Crystal & Space group & System & Method & Result \\
\hline
HgCu$_{2}$GeTe$_{4}$ & I$\bar{4}$ & - & ML-r2SCAN+rVV10 & valence-band hole effective mass 0.40 mₑ \\
ZnCaSrSbAs & Cmc2$_{1}$ & - & ML-r2SCAN+rVV10 & valence-band hole effective mass 0.306 mₑ \\
SrBiGaO4 & P21/m & - & ML-r²SCAN & valence-band hole effective mass 3.8 mₑ \\
PbTiO$_{3}$ (lead titanium oxide) & Pcca & - & ML-r²SCAN & valence-band hole effective mass 1.30 mₑ \\
CaBe$_{2}$N$_{2}$ (calcium beryllium nitride) & I4/mcm & - & ML-r²SCAN & valence-band hole effective mass 1.58 mₑ \\
Y4MgTiZnGa2O13 & P-1 & - & ML-r²SCAN & valence-band hole effective mass 3.01 mₑ \\
ordered Al$_{2.25}$In$_{0.75}$NiO$_{6}$ & Pcca & - & ML-r2SCAN+U & valence-band hole effective mass 6.0 mₑ \\
Tm$_{3}$ScS$_{6}$ (thulium scandium sulfide) & Ia$\bar{3}$ & - & ML-r2SCAN+rVV10 & valence-band hole effective mass 1.03 mₑ \\
Ga$_{2}$Mo$_{3}$O$_{12}$ (gallium molybdenum oxide) & P$\bar{4}$2$_{1}$m & - & ML-r²SCAN & valence-band hole effective mass 14.1 mₑ \\
ordered KY$_{2}$In$_{0.5}$Ga$_{1.5}$Te$_{2}$P$_{3}$ & P2$_{1}$ & - & ML-r2SCAN+rVV10 & valence-band hole effective mass 0.52 mₑ \\
K7TiRe3Br15Cl6 & C2/m & - & ML-r2SCAN+U+rVV10 & valence-band hole effective mass 8.0 mₑ \\
Ni$_{7}$Te$_{6}$O$_{18}$Cl$_{2}$ & R$\bar{3}$ & - & ML-r2SCAN+U & valence-band hole effective mass 8.5 mₑ \\
BaLa$_{2}$CuO$_{5}$ (barium lanthanum copper oxide) & Pnma & - & ML-r²SCAN & valence-band hole effective mass 13.5 mₑ \\
ZnSb$_{2}$Br$_{12}$ & P$\bar{1}$ & - & ML-r2SCAN+rVV10 & valence-band hole effective mass 4.7 mₑ \\
Mg$_{3}$CaGeN$_{4}$ & I4$_{1}$/a & - & ML-r²SCAN & valence-band hole effective mass 3.9 mₑ \\
SnAcSbO$_{6}$ & P$\bar{3}$1c & - & ML-r²SCAN & valence-band hole effective mass 3.8 mₑ \\
Ba$_{3}$Ga$_{2}$F$_{12}$ (barium gallium fluoride) & P2$_{1}$/c & - & ML-r²SCAN & valence-band hole effective mass 28.6 mₑ \\
Gd$_{3}$Cs$_{3}$Ge$_{12}$Sb$_{15}$As & Cc & - & ML-r2SCAN+rVV10 & valence-band hole effective mass 0.79 mₑ \\
Ag$_{2}$MgSn$_{2}$Cl$_{8}$ (silver magnesium tin chloride) & Pnn2 & carriers: holes & ML-HSE06 with spin-orbit coupling where it matters, averaged at 300 K, over all directions & avg. m$_{h}$* at the HSE06 level 1.28 mₑ \\
Fr$_{4}$HClF$_{2}$ & P2/m & - & ML-r2SCAN+rVV10 & valence-band hole effective mass 5.1 mₑ \\
Ba$_{3}$InN$_{3}$ (barium indium nitride) & P6$_{3}$/m & - & ML-r²SCAN & valence-band hole effective mass 1.49 mₑ \\
Bi$_{2}$SnO$_{5}$ (bismuth tin oxide) & Pnma & - & ML-r²SCAN & valence-band hole effective mass 2.13 mₑ \\
Ag$_{2}$Ba$_{3}$S$_{2}$F$_{6}$ & C2/m & - & ML-r2SCAN+rVV10 & valence-band hole effective mass 1.80 mₑ \\
FrBi5S8 & C2/m & - & ML-r2SCAN+rVV10 & valence-band hole effective mass 1.03 mₑ \\